I-42d CuInS₂(101)/Pnma NiGe(001) interface, lattice match 3 / ML-r2SCAN+rVV10 (remark: this method failed a lab check) / interface separation energy: 1.27 J/m2
Fm-3m Cs₂SnCl₆(111) with a Pnma SrNbO₃(101) overlayer / ML-r2SCAN+rVV10 with HSE06 band edges (remark: this method failed a lab check) / electron injection barrier: 0.03 eV